Crystal	Space group	Functional	Maximum plasma frequency [eV]
Te8RhPd2	Immm	ML-DFT-r2SCAN	4.35
Mg₂IrSr	Cmcm, no. 63	ML-DFT-r2SCAN	4.36
Sn₂InMg₅	Imm2, no. 44	ML-DFT-r2SCAN	6.70
AgHf4S8	R-3m	ML-DFT-r2SCAN	2.74
SiY₃Pd₄	Pm, no. 6	ML-DFT-r2SCAN	3.73
Ta₂ZrP	Cmcm, no. 63	ML-DFT-r2SCAN	4.17
Sn₃Al₁₀NbTi₄Hf	P4/mmm, no. 123	ML-DFT-r2SCAN	3.82
In₁₄Ge₃Sb₂Se₉	P4/mmm, no. 123	ML-DFT-r2SCAN	5.24
Zr3Zn2In2	C2/m	ML-DFT-r2SCAN	3.06
TlSc₆S₅	C2/m, no. 12	ML-r2SCAN+rVV10	3.73
Tl₂YGe₂	C2/m, no. 12	ML-DFT-r2SCAN	4.27
Sn₄In₁₅Ca	P6₃mc, no. 186	ML-DFT-r2SCAN	5.00
NbMnY₂SiGe₄	P4mm, no. 99	ML-DFT-r2SCAN	2.84
Au₂CuZn₃Mg₄	P1, no. 1	ML-DFT-r2SCAN	6.59
MgPd6Au5	Cmmm	ML-DFT-r2SCAN	5.64
GaIn₃Zn₃Mg₉	P4/mmm, no. 123	ML-DFT-r2SCAN	7.07
Ag₆Ti₅	C2/m, no. 12	ML-DFT-r2SCAN	2.85
GaSi₆Sb₄	P-6m2, no. 187	ML-DFT-r2SCAN	3.09
Hf5TaFe4	P4/mmm	ML-DFT-r2SCAN	4.01
Ga₆RhLa	P4/mmm, no. 123	ML-DFT-r2SCAN	5.49
In₄YCaBa₂	P2/m, no. 10	ML-r2SCAN+rVV10	3.94
Th2Bi	P4/nmm	ML-DFT-r2SCAN	4.45
SnPd₅Ca₆	Immm, no. 71	ML-DFT-r2SCAN	4.04
Pt₃Co₃Hf₂	Cc, no. 9	ML-DFT-r2SCAN	3.07